Q: What does ML-r2SCAN+rVV10 give for BaMo3As3 (Fd-3m)?
A: The compression modulus is 93 GPa.

Task: estimate the ML-DFT (r2SCAN) result for ZnSO₃ (Pnma).
Answer: compression modulus 97 GPa

Task: estimate the ML-DFT (r2SCAN) result for Fe₈₃P₉C₈ metallic glass (at.%) (remark: a learned potential made the glass).
Answer: material density 7.29 g/cm3

Q: What does ML-r2SCAN+rVV10 give for amorphous Zr55Hf31Si14 oxide (remark: a learned potential made the glass)?
A: The Young's modulus E is 130 GPa.

Task: estimate the ML-r2SCAN+rVV10 result for AcBiOSe2 (P4/nmm).
Answer: ΔEf -1.93 eV per atom

Task: estimate the ML-r2SCAN on a learned potential's paths result for migration of the copper vacancy in CuHfO₃ (R-3) (ion charge: 2, path: the easiest).
Answer: activation energy for migration 1.51 eV

Q: What does ML-DFT (r2SCAN) give for the (10-10) facet of TiP (titanium monophosphide) (P6₃/mmc)?
A: The E_surf is 1.40 J m⁻².

Q: What does ML-r2SCAN+rVV10 give for CsIn6Te13Se8 (P21/c) (remark: without LO-TO splitting)?
A: The highest Γ-point phonon frequency is 229 cm⁻¹.

Task: estimate the ML-DFT (r2SCAN) result for the (11-22) LaAu₃ surface (P312).
Answer: WF 3.66 eV

Task: estimate the ML-DFT (r2SCAN) result for a-Nb₂₁Hf₁₃N₃₀H₃₆ (at.%, 2.367 g/cc) (remark: a learned potential made the glass).
Answer: static dielectric constant 16.3

Q: What does ML-DFT (r2SCAN) give for Be2GeSiN4 (Pmn21)?
A: The low-frequency dielectric constant is 8.7.

Q: What does ML-hybrid DFT (HSE06) give for RbGdMnTe3 (Cmcm)?
A: The predicted band gap is 2.23 eV.